According to ML-DFT-PBEsol, Sn6Zn8ZrRb2 [R3m] has a formation energy from the elements of -0.1 eV/atom.
At the ML-DFT-HSE06 level, Cd2TiMg4Se8 [I-42m] shows a formation energy from the elements of -1.1 eV/atom.